Predictions of a model fitted to DFT (not calculations):

With ML-HSE06, we obtain for interstitial Te in SrCa2Te3 (space group P-3m1) (remark: further charges may be stable) a (0/+) thermodynamic transition level above the valence band edge of 0.21 eV.